These calculated values have been blurred a little, so none is exact

| crystal | space group | system | method | remark | complex binding energy ((W(Hf)–O(i))⁻⁴ formed from W(Hf)⁻¹ + O(i)⁻² + e⁻, positive = bound) [eV] |
|---|---|---|---|---|---|
| monoclinic HfO2 | P21/c | W on Hf's site next to interstitial O | approximate HSE06 | the host may rearrange around W_Hf–O_i(-4) | 0.13 |